1. monoclinic ZnLi2 (C2/m): ML-r²SCAN interband part of Im ε(ω) at a photon energy of 0.75 eV 33.8